# Learned estimates of DFT results (not simulated directly)

an ML model of a dielectric-dependent hybrid+SOC predicts that AgNbO$_3$/KNbO$_3$ on a (001) KTaO$_3$ substrate (remark: this method failed a lab check) has a VBM of AgNbO$_3$ relative to KNbO$_3$ of 0.65 eV.